Rough figures, taken from calculations and perturbed at random.

Checked the approximate r²SCAN barrier to long-range migration in three dimensions for interstitial Ru diffusion in zincblende zinc(II) selenide (F-43m, no. 216, q=0, unpaired electrons: 2) and got about 1.47 eV.
Method: approximate r²SCAN; property: barrier to migration in the [0 1 0] direction; structure: diffusion of Al-site Fe via Al vacancies in θ-aluminium oxide (C2/m, no. 12, q=-3, unpaired electrons: 5); value: 2.86 eV.
Within approximate r²SCAN, the barrier to long-range migration in three dimensions for diffusion of Ga-site Sn via Ga vacancies in zincblende gallium(III) antimonide (F-43m, no. 216, q=-2) comes to about 2.44 eV.
The approximate HSE06 value of the Em in the (0 0 1) plane for S migration by the vacancy mechanism in ZnO (P63mc, wurtzite, on O's site, paired with a vacancy of O, charge 0) (remark: In r2SCAN, at the highest saddle, a mostly filled level lies 0.18 eV above the host's conduction edge, so with that method's gap the defect may not hold this charge there) is about 3.3 eV.
The entry for Li migration by the interstitial mechanism in ZnTe (F-43m, zinc-blende, charge +1) records the approximate r²SCAN barrier to long-range migration in three dimensions as about 0.28 eV.
For a system consisting of interstitial W diffusion in orthorhombic yttrium trifluoride (Pnma, no. 62, q=+2, unpaired electrons: 2), the approximate HSE06 barrier to migration in the [0 1 0] direction is about 1.64 eV.
Property: barrier to long-range migration in three dimensions; system: interstitial Zr diffusion in zincblende zinc telluride (F-43m, no. 216, q=+1, unpaired electrons: 3) (remark: The search reached its limit of time before it had tried every likely hop, so a lower path is likelier than usual; If the spin changes on the way, to 1 unpaired electrons, the barrier in r2SCAN could be as low as 1.38 eV); approximate r²SCAN value: 1.97 eV.
What does approximate r²SCAN give for the barrier to long-range migration in three dimensions of interstitial Ge diffusion in diamond-cubic elemental silicon (Fd-3m, no. 227, q=+2) (remark: In r2SCAN, at the highest saddle, a mostly empty level lies below the host's valence edge, so the defect may not quite hold this charge there)? 1.52 eV.
Note on interstitial Cu diffusion in bulk 2H-tungsten disulphide (P63/mmc, no. 194, q=+1): Em in the (0 0 1) plane with approximate HSE06 is 0.3 eV.
For interstitial W diffusion in rutile germanium oxide (P42/mnm, no. 136, q=+3, unpaired electrons: 1), the barrier to migration in the [0 0 1] direction at the approximate r²SCAN level of theory is about 2.54 eV.
The short answer is that the approximate HSE06 Em in the (0 0 1) plane for interstitial Fe diffusion in wurtzite aluminium nitride (P63mc, no. 186, q=0, unpaired electrons: 2) (remark: 2 of the search's elastic bands or relaxations gave no result, which could hide a lower path) is 0.78 eV.
Approximate r²SCAN barrier to migration in the [0 1 0] direction for interstitial Br diffusion in β-gallia (C2/m, no. 12, q=+1): about 0.2 eV.
Estimated barrier to long-range migration in three dimensions for interstitial Au diffusion in zincblende gallium(III) arsenide (F-43m, no. 216, q=+1) (approximate HSE06): 0.0 eV.
In this work, the barrier to long-range migration in three dimensions for interstitial N diffusion in zircon-type hafnium orthosilicate (I41/amd, no. 141, q=+3) at the approximate HSE06 level is about 2.60 eV.
Note on S migration by the interstitial mechanism in Si2N2O (Cmc21, orthorhombic, charge 0): barrier to migration in the [0 0 1] direction with approximate HSE06 is about 0.3 eV.
System: diffusion of La-site Ti via La vacancies in hexagonal lanthanum(III) oxide (P-3m1, no. 164, q=-2); functional: approximate r²SCAN; Em in the (0 0 1) plane: 2.15 eV.
